HfSe₂ monolayer/Ti₃C₂Cl₂ interface | ML-r²SCAN+rVV10 | Wad (unrelaxed) 0.2 J/m²
BiOBr monolayer/IrO₂(110) interface | ML-r²SCAN+rVV10 | Wad (unrelaxed) 0.7 J/m²
monolayer WSSe (Se side down) on TiS2 | ML-r²SCAN+rVV10 | Wad (unrelaxed) 0.3 J/m²
BiOI monolayer/Hf(0001) interface | ML-r²SCAN+rVV10 | Wad (unrelaxed) 1.0 J/m²